Estimates, from a fitted model

Columns: ML-estimated Young's modulus [GPa]; ML-estimated formation enthalpy [eV atom⁻¹]
Pd$_{0.15}$Mn$_{2.85}$Si (palladium manganese silicide): 180 -0.29
Mo$_{5}$SiC$_{2}$: 340 -0.23
intermetallic CrBiIr: 120 -0.04
F (P63/mmc): 9 -0.22
intermetallic Cr$_{2}$Ti$_{3}$: 140 -0.03
NbHfCN: 460 -1.36
NaNi2IrO6: 140 -1.17
Cd2Fe: 80 0.12
Ag$_{3}$Si (silver silicide): 100 0.04
DyTiCu2: 90 -0.18
MnTa2C: 300 -0.43
Cs2SrF4: 36 -3.45
intermetallic Dy$_{0.03}$Ce$_{0.97}$: 31 -0.08
Mn$_{2}$MoSi$_{4}$ (manganese molybdenum silicide): 320 -0.33
Ti2.95O0.05Al1.1C1.8: 290 -0.85
Ti$_{0.75}$Nb$_{0.25}$B$_{2}$ (titanium niobium boride): 584 -1.02